Estimates, from a fitted model

# ML-estimated band-gap energy [eV]; ML-estimated formation enthalpy per atom [eV atom⁻¹]; ML-estimated rigidity modulus [GPa]; ML-estimated bulk modulus B [GPa]
SnLa2S5 (Pbam, #55) 1.48 -1.76 36 79
Cs2Nd2Cd4TeSe7 2.09 -1.30 15 29.2
Re2Y3Sr6Sb3O22 1.65 -2.75 45 97
Al0.95Ga0.05SiSe3 2.58 -0.77 20 39.0
SiAsS 1.85 -0.48 15 20.9
K3La0.99Ce0.01P2S8 (P21/m) 3.43 -1.29 11 21.3
Tb2Ge2Se7 1.56 -1.14 21 45.0
AlScBa2Te5 1.33 -1.48 17 32.5
Mo0.5W0.5O3 2.62 -2.06 53 71
RbNb3S2O12 3.41 -2.26 31 46.8
Nb2K3AsS11 2.06 -0.91 11 19.7
B4S2BrN2Cl 3.73 -0.77 11 16.0
TlTm2RbS4 2.59 -1.87 28 49.1
CuCr0.98Mo0.02O2 3.09 -1.74 59 155
InYBa2O5 (Cmc21, #36) 3.80 -2.94 45 98
Na4Se3H3Cl 3.73 -0.92 7.5 15.9
SnFeCs2S4 1.73 -1.04 10 22.1
SrP0.05C0.95O3 6.27 -2.56 30 62
K3La0.98Ce0.02P2O8 7.58 -2.95 30 59
LiZn0.1Mg0.9Bi 0.38 -0.49 24 36.2
La4Fe2O9 2.86 -3.11 52 127
Ga4Se3S4 2.49 -0.84 21 37.9
Al1.27In0.73Se3 2.59 -0.95 18 36.7
ZnSr2Se3 2.80 -1.79 25 46.9
Zn6Li2GeTe7Se2 1.55 -0.65 18 41.2
Bi1.9Al0.1O3 3.10 -1.35 30 65
BaCu1.35In0.65P2 1.09 -0.69 38 61
Cs2ZnTe8Si0.02Ge2.98 1.07 -0.48 9 15.8
Nd3Mg0.47Cd0.03SiS7 2.69 -1.92 32 68
K4Sn3S15 2.38 -0.72 11 19.1
AgY0.95Ho0.05Te4O10 3.36 -1.55 24 48.2
PRu0.95Nb0.05O 1.26 -1.30 120 208